Predictions of a model fitted to DFT for real and hypothetical materials (not calculations).

[ML-r2SCAN] diamond(100) contacted by Nb3Sb: interface energy = 3.93 J/m²